Estimated by a model fitted to DFT

surrogate r2SCAN+rVV10 predicts that niobium monoxide (100)/zirconium tritelluride (001) has a separation work of 1.92 J/m2.
surrogate r2SCAN+rVV10 predicts that silver (110)/ThRh₃ (111) has a separation work of 2.46 J/m2.
surrogate r2SCAN+rVV10 predicts that Pm-3m NbIr3(100) on P4/mmm SrNb4O6(001) has a separation work of 1.9 J/m2.
surrogate r2SCAN+rVV10 predicts that the aluminum (001)/N-terminated tantalum nitride (101̄2) (tungsten carbide structure) interface (remark: this method has passed no lab check, and failed one on pairs that react) has an ideal work of separation (W_sep) of 2.56 J/m2.
surrogate r2SCAN+rVV10 predicts that TaMoN (001)/Ni₅Ge₃ (110) has a separation work of 1.9 J/m2.
surrogate r2SCAN+rVV10 gives Fddd TiSi2(111) on I41/amd Sn(101) a separation work of 1.37 J/m2.
surrogate r2SCAN+rVV10 predicts that beryllium (101̄1)/zirconium disilicide (001) has a separation work of 2.45 J/m2.
surrogate r2SCAN+rVV10 gives palladium monosilicide (101)/rhombohedral indium monoselenide (0001) (remark: this method failed a lab check: work of separation) a separation work of 0.58 J/m2.